Surrogate-model predictions for possibly hypothetical materials (not first-principles results):

Ce1 Dy1 S4 Si1 (P31m), temperature: 300 by ML-r²SCAN+rVV10 -> Tr(κ_L)/3 of the isotopically pure material at 300 K (BTE, r2SCAN functional) 2.62 W/m-K
Sb on c-BN(110) by ML-r2SCAN -> interfacial energy σ 3.42 J m⁻²
bilayer Sn3Te4 by ML-r²SCAN+rVV10 (remark: this method failed a lab check) -> work of adhesion 0.359 J m⁻²
Ga1 Ge1 In1 Na2 Te5 (P-1) by ML-r²SCAN+rVV10 -> B_0 21.2 GPa
Ga1 In1 Mg1 S4 (I-4) by ML-r2SCAN -> Tr(κ_L)/3 of the isotopically pure material at 300 K (BTE, r2SCAN functional) 8.1 W/m-K
As4 In4 S1 Zn1 (R3m), missing As atom (V_As) by ML-HSE06 (remark: further charges may be stable) -> ε(+1/0) − E_v 0.50 eV
ZrRh3 on Ge(111) by ML-r2SCAN -> interfacial energy σ 0.02 J m⁻²
PbF2(110) (fluorite type)/Fe(110) interface by ML-r²SCAN+rVV10 (remark: this method failed a lab check) -> interfacial work of separation 0.93 J m⁻²
Ni1 O12 Sr1 V4 (C2) by ML-r²SCAN, quasi-harmonic to first order -> r2SCAN-calculated average linear thermal expansivity at T = 300 K 7.5 ×10⁻⁶ K⁻¹
As1 Fe3 O7 (R3m) by ML-r²SCAN+U (remark: without LO-TO splitting) -> ω_max(Γ) 904 cm^-1
Ba2 C4 Pd1 (I4/mmm), neutral missing Pd atom (V_Pd), Pd-rich limit by ML-r2SCAN -> ΔE_f 1.82 eV
Al1 In1 P2 (P-4m2), neutral missing Al atom (V_Al), Al-rich limit by ML-r2SCAN -> ΔE_f 5.33 eV